# ML estimates for real and hypothetical materials

formula  space group  system  theory  result
barium strontium oxide (Ba5Sr2O10)  Cc  (33-1) surface  ML-r²SCAN  energy of occupied surface states above the valence band maximum 0.24 eV
Hf6NbAg3Te3Se2  C2/m  -  ML-r²SCAN  C11 127 GPa
lanthanum palladium gallium antimonide (La2Pd4GaSb3)  P-4m2  -  ML-r²SCAN  energy of the lowest plasmon mode 13 eV
Fr2CaAt4  I4/mmm  -  ML-r2SCAN+rVV10 shifted to the HSE06 gap  maximum theoretical PV efficiency for a 0.5-micrometer-thick absorber (direct absorption only) 1 %